Machine-learning estimates (not first-principles results):

Task: estimate the ML-r2SCAN result for amorphous Te60Si36Ge4 oxide (remark: a learned potential made the glass).
Answer: static dielectric constant 12.6